* Nb2V4W5 [P-1]: ML-r2SCAN meta-GGA dip reflectance 52.4 %
* hexagonal Ti₄CuSnN₂ [P6̄m2]: ML-r2SCAN meta-GGA dip reflectance 49.7 %
* LaIr4In [P-4m2]: ML-r2SCAN meta-GGA dip reflectance 55.7 %
* tetragonal CaPdAlGe₂ [I4̄m2]: ML-r2SCAN meta-GGA dip reflectance 43.1 %
* hexagonal YbRhPd₄Ga₂ [P6̄m2]: ML-r2SCAN meta-GGA dip reflectance 51.4 %
* La3Al7Ag6Pd3Pt6 [I4/mmm]: ML-r2SCAN meta-GGA dip reflectance 41.6 %
* tetragonal O₆IrPd [P4/mmm]: ML-r2SCAN meta-GGA dip reflectance 40.9 %
* cubic ScZrPdZn [F4̄3m]: ML-r2SCAN meta-GGA dip reflectance 31.4 %